Learned estimates of DFT results for known or invented materials (not simulated directly)

According to ML-r²SCAN, FeNi₅Pt₂ (space group Pbam) has an ωp of 5.29 eV.
At the ML-r²SCAN level, the (111) surface of Ti5NbMn4 (space group P4/mmm) shows an E_vac − EF of 3.90 eV.
At the ML-r2SCAN+rVV10 level, RuCdO₃ (0001) (space group R3̄) shows an E_vac − E_VBM of 4.33 eV.
According to ML-HSE, Li₆MoCl₁₂ (space group P3̄m1) has an estimated bandgap of 1.34 eV.
At the ML-HSE level, Ga₂S₃ (space group Cm) shows an estimated bandgap of 2.75 eV.
According to ML-r2SCAN with HSE06 band edges, Ge(110) contacted by PdCu₃ (remark: this method failed a lab check) has an n-type barrier height of 0.56 eV.
According to ML-r²SCAN, Ca8Dy4Mg2P2S13 (space group P21/c) has a formation enthalpy of -2.26 eV/atom.
At the ML-HSE level, In replacing Cd in ordered Mg₀.₅Cd₀.₅Se (space group R3m) (remark: further charges may be stable) shows a (+/0) charge transition level above the VBM of 2.32 eV.
According to ML-r²SCAN, Sr₄GaRuO₈ (space group Cmmm) has a modulus of rigidity (G) of 71 GPa.
According to ML-r²SCAN, Cs₂GeOSeS (401) (space group C2/m) (from the bulk band edges) has an E_vac − E_VBM of 4.53 eV.
According to an ML model of the study of adsorption in HSE06+D4 (starting from r2SCAN's structures), ordered Mg₀.₈Zn₀.₂In (110) (space group P4/mmm) has an O adsorption energy (HSE06+D4) of -0.92 eV.
At the ML model of the study of a defect (r2SCAN+rVV10, against HSE06's band edges) level, interstitial Mg in ordered ZnTe₀.₇₅Se₀.₂₅ (space group P4̄3m) (remark: further charges may be stable) shows a ΔEf of the defect at midgap under optimal growth conditions for its formation of 1.75 eV.
At the ML-HSE level, K₂GaSnCl₇ (0001) (space group P3̄m1) (from the bulk band edges) shows an E_vac − E_VBM of 6.27 eV.
According to ML-r2SCAN+rVV10 with HSE06 band edges, La(111) on Li2CO3(001) (zabuyelite structure) has an n-type barrier height of 1.90 eV.
At the ML-r²SCAN level, ordered CsRb₁.₇₅Na₀.₂₅NpO₅ (space group Immm) shows an electron effective mass m* of 33 m₀.
At the ML-r2SCAN+rVV10 with HSE06 band edges level, P4/mbm YB₄(110)/F4̄3m TaRuSb(110) (remark: this method failed a lab check) shows an n-type barrier height of 0.65 eV.
According to ML-r2SCAN+rVV10, Sc₃In₃Ge₆Sb₄Te₂₄ (space group P2₁/m) has an effective hole mass of 0.87 m₀.
At the ML-r2SCAN with HSE06's shift level, a-Ge₄₄Te₂₁S₃₅ (remark: a learned potential made the glass; this method failed a lab check) shows an estimated Tauc optical gap of 0.80 eV.
According to ML-r2SCAN+rVV10, the Pmmn Cu₃Al(001)/Cmc2₁ MoP₂(111) interface (remark: this method failed a lab check) has an ideal work of separation (W_sep) of 2.37 J/m^2.
According to ML-r²SCAN, the TaRh/a-Al₂O₃ interface, interfacial oxygen 2 nm⁻² (remark: a learned potential made the glass) has an unrelaxed work of separation of 2.61 J/m^2.
At the ML-r2SCAN with HSE06 band edges level, La on Sr's site in Sr2GeO4 (space group P21/c) (in the growth that favours it most) (remark: further charges may be stable) shows a formation energy with the Fermi level at midgap of -0.56 eV.
According to ML-r2SCAN with HSE06's shift, a-(Al₂O₃)₀.₇₀₉(MgO)₀.₂₉₁ (remark: a learned potential made the glass; this method failed a lab check) has an estimated Tauc optical gap of 5.28 eV.
According to ML-r²SCAN, Ra₂Pa₂O₇ (space group Pmmm) has an average linear thermal expansion coefficient at 300 K of 8.5 10⁻⁶/K.
At the ML-r2SCAN+rVV10 with HSE06 band edges level, R3̄c Ti₂O₃(0001)/P2₁/m V₂O₅(001) (remark: this method failed a lab check) shows an n-type barrier height of 0.25 eV.
According to ML-r2SCAN+rVV10, a-Ga₈Ge₃₆As₁₁Se₄₅ (remark: a learned potential made the glass) has a mass density (ρ) of 4.78 g/cc.
According to ML-r²SCAN, La₂PtAuZn₄ (space group Amm2) has an estimated bandgap of 0.00 eV.
At the ML-r2SCAN+rVV10 with HSE06 band edges level, the 1T-TaSe₂/monolayer GaTe junction (remark: this method failed a lab check) shows an n-type barrier height of 1.27 eV.
According to ML-r2SCAN+rVV10 with HSE06 band edges, F replacing O in Au₂O(SeO₃)₂ (space group Pba2) (remark: further charges may be stable) has a (0/−) charge transition level above the VBM of 2.36 eV.
According to ML-r2SCAN+rVV10, CuPtF₆·4H₂O (010) (space group P2₁/c) (from the bulk band edges) has an E_vac − E_VBM of 6.66 eV.
At the ML-r²SCAN level, Rh as a dilute alloying solute in A15 Mo shows a solution energy relative to the elemental solute of -0.21 eV.
At the ML-r2SCANh level, La2GeTe4 (space group R-3m) shows a high-frequency relative permittivity of 10.4.
At the ML-r²SCAN level, TiP₃O₉ (space group P6̄c2) shows an effective hole mass of 14.7 m₀.